Formula & Method & Remark & Mass density [g/cm3] \\
\hline
amorphous Co-Y-B (14 at.% Y and 11 at.% B, balance Co) & ML-r²SCAN & a learned potential made the glass & 7.5 \\
amorphous Co-Nb-Cu (26 at.% Nb and 22 at.% Cu, balance Co) & ML-r²SCAN & a learned potential made the glass & 8.9 \\
amorphous Co-B-P (37 at.% B and 14 at.% P, balance Co) & ML-r²SCAN & a learned potential made the glass & 6.9 \\
amorphous Ni74Cu26 & ML-r²SCAN & a learned potential made the glass & 9.0 \\
amorphous Si3Se97 & ML-r2SCAN+rVV10 & a learned potential made the glass & 4.1 \\
amorphous Al57Hf43 oxynitride with 18% N & ML-r2SCAN+rVV10 & a learned potential made the glass & 6.5 \\
amorphous Si-Ta-B (27 at.% Ta and 7 at.% B, balance Si) & ML-r²SCAN & a learned potential made the glass & 7.9 \\
amorphous silicon boron aluminum germanium oxide (Si0.8B0.08Al0.07Ge0.05O1.925) & ML-r2SCAN+rVV10 & a learned potential made the glass & 2.3 \\
amorphous silicon potassium boron oxide (K/(Si+K+B) = 0.19, B/(Si+K+B) = 0.19) & ML-r2SCAN+rVV10 & a learned potential made the glass & 2.2 \\
amorphous SiAlPBaON (26.9 at.% Si, 4 at.% Al, 3.3 at.% P, 2.2 at.% Ba, 51 at.% O and 12.7 at.% N) & ML-r2SCAN+rVV10 & a learned potential made the glass & 2.7 \\
amorphous Mo43Ta23C34 & ML-r²SCAN & a learned potential made the glass & 10.8 \\
amorphous Co-P-Nb (18 at.% P and 11 at.% Nb, balance Co) & ML-r²SCAN & a learned potential made the glass & 8.3 \\
amorphous Co74Ge26 oxide & ML-r2SCAN+rVV10 & a learned potential made the glass & 5.1 \\
amorphous BBiSiON (24.6 at.% B, 9.6 at.% Bi, 7.5 at.% Si, 41.9 at.% O and 16.3 at.% N) & ML-r2SCAN+rVV10 & a learned potential made the glass & 4.0 \\
amorphous S-Sn-Ge (15 at.% Sn and 7 at.% Ge, balance S) & ML-r2SCAN+rVV10 & a learned potential made the glass & 3.0 \\
amorphous tantalum germanium calcium oxide (Ge/(Ta+Ge+Ca) = 0.28, Ca/(Ta+Ge+Ca) = 0.09) & ML-r2SCAN+rVV10 & a learned potential made the glass & 6.4 \\
amorphous YBaBON (40 at.% Y, 2.6 at.% Ba, 1.3 at.% B, 38.6 at.% O and 17.4 at.% N) & ML-r2SCAN+rVV10 & a learned potential made the glass & 5.0 \\
amorphous AlSiON (22.6 at.% Al, 15.7 at.% Si, 55 at.% O and 6.8 at.% N) & ML-r2SCAN+rVV10 & a learned potential made the glass & 2.8 \\
amorphous tin magnesium zinc gallium oxide (Mg/(Sn+Mg+Zn+Ga) = 0.14, Zn/(Sn+Mg+Zn+Ga) = 0.08, Ga/(Sn+Mg+Zn+Ga) = 0.07) & ML-r2SCAN+rVV10 & a learned potential made the glass & 6.1 \\
amorphous ZrMgON (26.1 at.% Zr, 13.4 at.% Mg, 50.2 at.% O and 10.3 at.% N) & ML-r2SCAN+rVV10 & a learned potential made the glass & 4.9 \\
amorphous Y59B30Si11 oxide & ML-r2SCAN+rVV10 & a learned potential made the glass & 4.3 \\
amorphous Hf55La31Zr10Ta4 oxide & ML-r2SCAN+rVV10 & a learned potential made the glass & 7.9 \\
amorphous silicon boron phosphorus lanthanum oxide (B/(Si+B+P+La) = 0.24, P/(Si+B+P+La) = 0.07, La/(Si+B+P+La) = 0.06) & ML-r2SCAN+rVV10 & a learned potential made the glass & 2.4 \\
amorphous IGZO (In:Zn:Ga = 40:34:26) & ML-r2SCAN+rVV10 & a learned potential made the glass & 6.1 \\